Rough figures, taken from calculations and perturbed at random.

The approximate HSE06 data give the migration barrier (along [0 1 0]) for Sn diffusing interstitially in Al2 O3 (C2/m, no. 12, θ-phase, q = 0) as 0.3 eV.
For the migration barrier (in all three dimensions) of He diffusing interstitially in Cu2 O1 (Pn-3m, no. 224, cuprite, q = 0), approximate r²SCAN yields about 0.08 eV.
System: vacancy-assisted diffusion of substitutional In on Ga sites in Ga1 N1 (q = -3); functional: approximate HSE06; migration barrier (within the (0 0 1) plane): 2.1 eV.
Note that the approximate r²SCAN migration barrier (within the (0 0 1) plane) for Co diffusing interstitially in Mo1 S2 (P63/mmc, no. 194, bulk 2H, q = +1, unpaired electrons: 2) is about 0.31 eV.
When Fe diffusing interstitially in O3 Sc2 (Ia-3, no. 206, bixbyite, q = +1, unpaired electrons: 3) is treated with approximate HSE06, the migration barrier (in all three dimensions) is about 1.40 eV.
Approximate HSE06 migration barrier (in all three dimensions) for B diffusing interstitially in O2 Ti1 (I41/amd, no. 141, anatase, q = +3): about 1.3 eV.
Note that the approximate HSE06 migration barrier (in all three dimensions) for N migration by the interstitial mechanism in GeO2 (P42/mnm, rutile, charge +1) is 1.31 eV.
